Estimated by a model fitted to DFT

We ran estimated r²SCAN+rVV10 on orthorhombic YSi(010) grown on ε-GaSe(0001) (remark: this method failed a lab check: work of separation) and found that its interfacial work of separation is 0.8 J/m2. We ran estimated r²SCAN+rVV10 on K(110) on RhSi(110) (FeSi structure) (remark: this method has passed no lab check, and failed one on pairs that react) and found that its interfacial work of separation is 1.3 J/m2. When P42/mnm RuO2(101) on P-3m1 Mg3Sb2(01-11) is calculated with estimated r²SCAN+rVV10 (remark: this method failed a lab check: work of separation), the interfacial work of separation is 1.9 J/m2. We ran estimated r²SCAN+rVV10 on orthorhombic SrSn(111) grown on fluorite CaF2(111) (remark: this method failed a lab check: work of separation) and found that its interfacial work of separation is 0.4 J/m2. We ran estimated r²SCAN+rVV10 on tetragonal MoO2(101) grown on hexagonal Co(10-10) and found that its interfacial work of separation is 2.2 J/m2. When Pm-3m NdZn(100) on I4/mmm NbPd3(101) is calculated with estimated r²SCAN+rVV10, the interfacial work of separation is 3.6 J/m2. We ran estimated r²SCAN+rVV10 on cubic CoAl(110) grown on tetragonal InGaP2(112) [zincblende (110)] (remark: this method failed a lab check: work of separation) and found that its interfacial work of separation is 2.1 J/m2. We ran estimated r²SCAN+rVV10 on I4/mcm Cr5B3(101) on P63/mmc Nb2AlC(0001) and found that its interfacial work of separation is 5.7 J/m2.